Estimated by a model fitted to DFT

At the ML-estimated r2SCAN+rVV10 level, Rh(001) on YB6(111) (calcium hexaboride structure) (remark: this method has passed no lab check, and failed one on pairs that react) shows an interfacial work of separation of 3.8 J/m2.